ML-DFT (r2SCAN) gives a dilute Si impurity in Ti (P63/mmc) a solution enthalpy referenced to the pure solute element of -1.37 eV.
ML-DFT (r2SCAN) predicts that Zr4SnS8 (P6322) has a Drude plasma energy ħΩ_p of 2.28 eV.
ML-r2SCAN+rVV10 gives Pb(111)/scheelite-structured CaWO4(001) (remark: this method failed a lab check) an ideal work of separation of 0.30 J/m2.
ML-DFT-PBEsol predicts that Rh3In (P63/mmc) has a shear modulus G of 62 GPa.
ML-DFT (r2SCAN) gives a (100)-oriented Sr8Re2Te7O9 surface (Imm2) an IP of 4.01 eV.
ML-r2SCAN+rVV10 with HSE06 band edges gives Fm-3m Ni(110) on a P-3m1 CaI2(0001) substrate (remark: this method failed a lab check) a Schottky barrier Φ_n of 1.03 eV.
ML-DFT (r2SCAN) gives Ca2HfNi4Ge2Si2 (Immm) a Drude plasma energy ħΩ_p of 3.21 eV.
ML-r2SCAN+rVV10 with HSE06 band edges gives the Pm-3m Na3OCl(100)/Fd-3m CoAl2O4(100) heterojunction a valence band offset E_v(Na3OCl) − E_v(CoAl2O4) of -0.27 eV.
ML-r2SCAN+rVV10 predicts that a-Ag18Ge48Hf34 (remark: a learned potential made the glass) has a density ρ of 10.22 g/cm³.
ML-DFT (r2SCAN) gives AlRu on amorphous SiO2 (remark: a learned potential made the glass; this method failed a lab check) a WF_eff of 4.03 eV.
ML-r2SCAN+rVV10 gives amorphous 49.1Al2O3–29.5La2O3–21.4HfO2 (mol%) (remark: a learned potential made the glass) a density ρ of 5.22 g/cm³.
ML-DFT (r2SCAN) gives amorphous Sr64Hf36 oxide (remark: a learned potential made the glass) a total dielectric constant (electronic + ionic) of 14.4.
ML-RPBE predicts that a (110)-oriented CaNi2In3 surface (Cmcm) has an adsorption energy of atomic carbon at the GGA-RPBE level of 2.59 eV.
an ML model of a learned potential gives a-Ga10Al12Rh56Se22 a density ρ of 4.61 g/cm³.
ML-DFT (r2SCAN) gives amorphous 27Sc2O3–25.4Al2O3–41.3SiO2–6.3La2O3 (mol%) (remark: a learned potential made the glass) a predicted band gap (tail states included) of 4.24 eV.
ML-hybrid DFT (HSE06) predicts that TiS4 (C2/c) has a high-frequency dielectric constant ε_∞ of 6.77.
ML-DFT (r2SCAN) gives amorphous SiO2/HfO2 with a mixed-oxide dipole layer (75% Sr, 25% Zr) (remark: a learned potential made the glass; this method failed a lab check; the HfO2 is largely crystalline) a ΔV_th of -0.946 V.
ML-DFT (r2SCAN) predicts that Y6AgAl2 (Immm) has a bulk modulus B_0 of 54 GPa.
ML-DFT (r2SCAN) gives PbBi2Ta2O9 (R3m) a shear modulus G of 54 GPa.
ML-r2SCAN+rVV10 with HSE06 band edges gives monolayer SnS2 on a Pd(111) electrode (remark: this method failed a lab check) a Schottky barrier Φ_n of 0.38 eV.
ML-r2SCAN with HSE06 band edges gives a C-for-N substitution (C_N) in SrSi6N8 (Imm2) (remark: further charges may be stable) a charge-state transition level (0/+) referenced to the VBM of 0.41 eV.
ML-DFT (r2SCAN) predicts that a neutral Os-site vacancy (V_Os) in Ti3Os5Ge2 (R-3m) (osmium chemical potential at its upper limit) has an energy of formation of 1.01 eV.
ML-r2SCAN with HSE06's shift predicts that amorphous 74La2O3–26Al2O3 (mol%) (remark: a learned potential made the glass; this method failed a lab check) has a predicted Tauc band gap of 5.21 eV.
ML-DFT-PBEsol predicts that Hf10V3La3O2 (P-62m) has a shear modulus G of 45.8 GPa.